At the ML-DFT-r2SCAN level, melt-quenched amorphous Fe₅₃B₂₇Si₂₀ (remark: a learned potential made the glass) shows a formation energy of -0.04 eV per atom.